# Estimates from a network trained on simulations for known or invented materials (not first-principles results)

[an ML model of the study of adsorption in HSE06 (starting from r²SCAN's structures)] Ta3Cd2Si4(001) surface (space group C2): ΔE_H* (HSE06) = -0.18 eV
[ML-r²SCAN] Tm2Cu2Fe(100) surface (space group P4/mbm): surface energy γ = 1.43 J m⁻²
[ML-r²SCAN+rVV10] SrScB3S7 (space group P4_32_12): isotope-pure κ_ph at T = 300 K, averaged over directions (BTE, r2SCAN) = 2.33 W/(m·K)
[ML-r²SCAN] amorphous Bi59Hf22Ti19 oxide (remark: a learned potential made the glass): static k value = 25.9
[ML-r²SCAN+rVV10] C9H7BrCl3P3 (space group P2_1): electron effective mass = 4.6 m_0
[ML-r²SCAN] Mg2NCl (space group R-3m), (0001) surface: ionisation energy = 5.83 eV
[ML-r²SCAN+rVV10] La-ended La2SiO5(010) covered by Al3Sc(111) (remark: this method failed a lab check): work of interfacial separation per unit area = 1.02 J m⁻²
[ML-r²SCAN] BaCuP2O7 (space group P2_1/c), neutral O vacancy, O-rich: E_f = 4.04 eV
[ML-r²SCAN] Pu3AgO2 (space group Cmcm): formation energy from the elements = -1.99 eV/atom
[ML-DD-RSH-CAM with spin-orbit coupling] Sb2SiO5 (space group Cmc2_1): estimated energy gap = 5.25 eV
[ML-HSE06 with spin–orbit coupling] Al0.5In0.5Sb/MgTe0.375S0.625 heterostructure, coherently strained to (001)-oriented GaSb (remark: this method failed a lab check): valence band offset of In0.5Al0.5Sb with respect to MgS0.625Te0.375 = 1.67 eV
[ML-GGA-PBEsol] ReRuIn (space group P4mm): incompressibility = 204 GPa
[ML-r²SCAN] Ca7Al14InPd15 (space group P-3m1): shear modulus μ = 33.6 GPa
[ML-r²SCAN+rVV10] RaGe2I6 (space group Pmn2_1): shear modulus μ = 8.6 GPa
[ML-revTPSS] LaY3InNi3Pt4 (space group Pmmm): estimated energy gap = 0.00 eV
[ML-r²SCAN] PdRu5Al6 (space group Cmmm): ħω_p = 5.55 eV